| Crystal | Method | Remark | Result |
|---|---|---|---|
| glassy B76Zr24 (mass density 2.610 g cm⁻³) | ML-r2SCAN+rVV10 | a learned potential made the glass | formation energy -0.25 eV/atom |
| 1L ZrS2 contacted by 1T-TaS2 | ML-r2SCAN+rVV10 with HSE06 band edges | this method failed a lab check | electron barrier 0.35 eV |